Machine-learning estimates, not calculations

diamond cubic elemental silicon, tantalum–sulfur defect pair (Ta(Si)–S(Si)) by surrogate HSE06 hybrid DFT (remark: shallow levels aren't counted) -> (+/0) CTL above the VBM 0.9 eV
Y3Al5O12 [Ia-3d], Sb migration by the interstitial mechanism, garnet, charge +3 by ML-predicted HSE06 hybrid DFT -> migration barrier 1.42 eV